According to ML-r2SCAN+rVV10, RbSmSe2 (P21/c) has an average electron effective mass of 0.68 m0.

According to ML-r2SCAN+rVV10, BAsO3Se (C222) has an average electron effective mass of 0.77 m0.

At the ML-r2SCAN+U level, Cs3SrMnCu3F15 (P21/c) shows an average electron effective mass of 5.2 m0.

At the ML-r2SCAN+rVV10 level, FeGeS2 (Pmn21) shows an average electron effective mass of 1.70 m0.

At the ML-r2SCAN+rVV10 level, C7H5FO3 (P21/c) shows an average electron effective mass of 5.3 m0.

At the ML-DFT (r2SCAN) level, Ba2TaP3 (C2/c) shows an average electron effective mass of 0.70 m0.

At the ML-r2SCAN, without spin-orbit coupling, over all directions level, LaNbN3 (C2/m) shows an average electron effective mass of 1.17 m0.

At the ML-r2SCAN+rVV10 level, C3H4ZnN3As (P21/c) shows an average electron effective mass of 3.0 m0.